ML estimates for known or invented materials:

Within ML-r²SCAN, Zr2MnZn (P4/mmm) is found to have an estimated band gap with spin-orbit coupling of 0.00 eV.

Within ML-r²SCAN, Sr6N3H2Cl (P-3m1) is found to have an estimated band gap with spin-orbit coupling of 2.06 eV.